Estimated by a model fitted to DFT

1. InGaZnO4 [P2/m], complex of a S atom occupying an O site and a H atom at an interstitial site, an ordered alloy: surrogate HSE06 binding energy (positive if they attract) (S_O(0) + H_i(+1) → S_O–H_i(+1)) 0.15 eV
2. α-GaN, bromine in place of one nitrogen atom next to a silicon atom occupying a gallium site: ML-HSE06 neutral binding energy 0.16 eV
3. monoclinic HfO2, 1NN complex of Se substituting for O with an interstitial H atom: surrogate HSE06 (remark: shallow levels aren't counted) +5/+3 level, VBM-referenced 0.91 eV
4. fluorite CaF2, interstitial Be next to interstitial K: ML-estimated HSE06 binding energy, neutral complex from neutral partners 0.28 eV
5. alpha-Al2O3 [R-3c], Be on the Al sublattice and Lu on the Al sublattice side by side: ML-HSE06 (remark: shallow levels aren't counted) +2/+1 transition level relative to the CBM (downward) 7.81 eV
6. monoclinic ZrO2, Y_Zr-Li_i pair: ML-predicted HSE06 pair binding energy at total charge -1 0.16 eV
7. Hf0.5Zr0.5O2 in hafnia's polar orthorhombic form, with Hf and Zr in alternate (001) planes, Cd on Zr's site next to Sc on Hf's site: ML-HSE06 (remark: shallow levels aren't counted) -1/-3 thermodynamic level (from VBM) 1.41 eV
8. TiO2, P_Ti + V_Ti complex carrying total charge -3, rutile: estimated r2SCAN kinetic barrier to long-range diffusion 1.93 eV
9. La2O3 [P-3m1], Cl migration by the vacancy mechanism, hexagonal, on O's site, paired with a vacancy of O, charge +1: ML-HSE06 migration barrier 2.76 eV
10. diamond, As_C substitutional defect immediately neighbouring Mn at an interstitial site: ML-HSE06 (remark: shallow levels aren't counted) +1/0 level relative to the VBM 3.54 eV
11. molybdenite (MoS2) [P63/mmc], Ni interstitial beside P on the S site: ML-HSE06 (remark: shallow levels aren't counted) transition level above valence band (0/-1) 1.19 eV
12. germanium, Zn replacing a Ge atom beside substitutional Br on the Ge sublattice: ML-estimated HSE06 neutral-state association energy 2.68 eV
13. β-Ga2O3, nearest-neighbor pair of substitutional Na on the Ga sublattice and K replacing a Ga atom: estimated HSE06 (remark: shallow levels aren't counted) transition level above valence band (-2/-3) 2.4 eV
14. ZnS [F-43m], interstitially diffusing Ti, q = +2, zinc-blende: surrogate r2SCAN hopping barrier for long-range diffusion 1.12 eV
15. zinc-blende InP [F-43m], beryllium substituting for indium next to a manganese atom at an interstitial site: ML-estimated HSE06 binding energy (Fermi level at the valence band's top) 1.04 eV
16. 2H-WSe2, Na_W-K_i pair: surrogate HSE06 (remark: shallow levels aren't counted) transition level above valence band (-2/-3) 1.12 eV
17. zinc-blende BAs, mobile interstitial Ta in the +4 charge state: surrogate r2SCAN diffusion barrier 2.67 eV
18. zinc-blende SiGe [F-43m], Al on Ge's site next to S on Ge's site, an ordered alloy: ML-HSE06 (remark: shallow levels aren't counted) position of the 0/-1 level above the VBM 0.96 eV
19. c-Si, complex of silver in place of one silicon atom and a nitrogen interstitial: ML-HSE06 stabilization energy of the pair in Ag_Si(-1) + N_i(0) → Ag_Si–N_i(-1) 1.47 eV
20. rock-salt MgO, P_O-H_i pair: ML-HSE06 (remark: shallow levels aren't counted) transition level for 0/-2 relative to the VBM 6.02 eV
21. orthorhombic Si2N2O, scandium atom occupying a silicon site beside beryllium in place of one silicon atom: ML-predicted HSE06 neutral-state association energy 1.43 eV
22. rhombohedral LaAlO3 [R-3c], In_La-V_Al complex: ML-predicted HSE06 fixed-charge binding energy for In_La(0) + v_Al(-3) → In_La–v_Al(-3) 0.23 eV
23. cubic CeO2, Be on Ce's site next to interstitial H: ML-HSE06 (remark: shallow levels aren't counted) transition level for +1/-1 relative to the VBM 1.19 eV
24. wurtzite ZnO, Sc-on-Zn substitution in the first coordination shell of the F_i defect: ML-estimated HSE06 (remark: shallow levels aren't counted) +1/0 level relative to the VBM 0.09 eV